Estimates, from a fitted model

ML-estimated energy gap [eV]:
N2H8CuCl3.88Br0.12: 2.79
Mg1 Ni2 O3: 3.84
Br1 C1 La1 N2: 4.18
K1 O4 Sb1 Sr1: 3.90
GdIrO3: 1.68
NaNdSiS4: 3.45
K5 Rb1 S8 Ta2: 3.18
Ba1 Hg2 Se3: 1.61